Predictions of a model fitted to DFT (not simulated directly)

Compound & Functional & n-type Schottky barrier height [eV] \\
\hline
In(101) on MoO3(100) (molybdite structure) & ML-r²SCAN+rVV10 with HSE06 band edges & 0.37 \\
CuAu(101) in contact with Al2SiO5(101) & ML-r²SCAN+rVV10 with HSE06 band edges & 3.15 \\
V(110) on Zr-ended SrZrO3(010) (orthorhombic perovskite structure) & ML-r²SCAN+rVV10 with HSE06 band edges & 1.21 \\
Pd(111) in contact with tetragonal zirconia-structured HfO2(001) & ML-r²SCAN+rVV10 with HSE06 band edges & 2.37 \\
Cr(110) in contact with Li2CO3(001) & ML-r²SCAN+rVV10 with HSE06 band edges & 3.15 \\
Ga(010) in contact with HfGeO4(001) & ML-r²SCAN+rVV10 with HSE06 band edges & 1.71 \\
Rh(001) in contact with Ca-terminated CaSnO3(010) & ML-r²SCAN+rVV10 with HSE06 band edges & 0.85 \\
Ni(111) in contact with BaSO4(001) & ML-r²SCAN+rVV10 with HSE06 band edges & 4.10 \\
Cr(110) on SiC(11−20) (4H structure) & ML-r²SCAN+rVV10 with HSE06 band edges & 1.35 \\
Ta(110) in contact with ScPO4(100) & ML-r²SCAN+rVV10 with HSE06 band edges & 1.90 \\
Cd(0001) in contact with KBr(110) & ML-r²SCAN+rVV10 with HSE06 band edges & 2.27 \\
Nb(110) in contact with Ta2O5(100) & ML-r²SCAN+rVV10 with HSE06 band edges & 0.85 \\